Estimates only: a machine-learned model predicted what each named method would give, and no value below is a calculation or measurement. Some random noise has been added.

ML-r²SCAN puts the relaxed separation energy per unit area for the Pt(111)-on-α-cristobalite-structured SiO2(001) interface carrying P at a dose of 8.3e14 cm^-2 (remark: not checked against measurements) at about 1.46 J/m2.
With the ML-r²SCAN functional, the relaxed interfacial work of separation for WSi2(101) covered first with O at an areal density of 9.9 nm^-2 and then with Ga(010) (remark: not checked against measurements) works out to 1.05 J/m2.
System: an overlayer of Cr(110) on TiN(110) with F at an areal density of 6.6 nm^-2 at the buried interface (remark: this method has passed no lab check, and failed one on pairs that react); functional: ML-r²SCAN+rVV10; work of separation after relaxation: about 0.81 J/m2.
Our ML-r²SCAN estimate of the film-substrate work of separation (including relaxation, with the impurity remaining on the surface where it is more stable) for WO3(010) coated with Pt(001), with C at 7.2 atoms per nm² at the boundary (remark: not checked against measurements) is 0.1 J/m2.
For reference, the ML-r²SCAN+rVV10 film-substrate work of separation (including relaxation, with the impurity remaining on the surface where it is more stable) for the Re(0001)/Pb-terminated PbTiO3(100) interface with 8.4e14 O atoms per square centimetre (remark: this method failed a lab check: a work of adhesion's change between two substrates) is 0.4 J/m2.
The ML-r²SCAN+rVV10 relaxed separation energy per unit area for Os(0001)/rutile-structured GeO2(110) with C impurities at 7.0e14 cm⁻² between film and substrate (remark: this method failed a lab check: a work of adhesion's change between two substrates) is 1.7 J/m2.
ML-r²SCAN+rVV10 film-substrate work of separation (including relaxation, with the impurity remaining on the surface where it is more stable) for a film of Pt(001) on LiTaO3(10-10) with H at 0.82 monolayer coverage at the interface (remark: this method failed a lab check: a work of adhesion's change between two substrates): about 0.56 J/m2.
Based on ML-r²SCAN+rVV10, the work of separation for the interface between Mg(0001) and MoB2(10-14) containing N at 1/3 monolayer coverage (remark: this method has passed no lab check, and failed one on pairs that react) is estimated at 2.6 J/m2.
With the ML-r²SCAN functional, the film-substrate work of separation (including relaxation, with the impurity remaining on the surface where it is more stable) for Cu(111)/Ti2N(111) with a sheet density of 4.7e14 O atoms per cm² between film and substrate (remark: not checked against measurements) works out to about 1.2 J/m2.
When La2O3(0001) covered first with H at an areal density of 9.6 nm^-2 and then with Au(111) (remark: not checked against measurements) is treated with ML-r²SCAN, the relaxed adhesion energy (work per area to split the interface, minimized over which surface keeps the impurity) is about 0.3 J/m2.
For the Cu(111)/LiF(110) stack with B at a coverage of 0.40 ML between the layers (remark: not checked against measurements), the work of adhesion (energy per area to part the interface into relaxed surfaces, leaving the impurity where the energy is lower) at the ML-r²SCAN level of theory is 0.6 J/m2.
The value we adopt for the ML-r²SCAN+rVV10 interfacial work of separation of a film of Pb(111) on RuB2(110) with 4.6e14 atoms/cm² of B at the interface (remark: this method has passed no lab check, and failed one on pairs that react) is 1.5 J/m2.
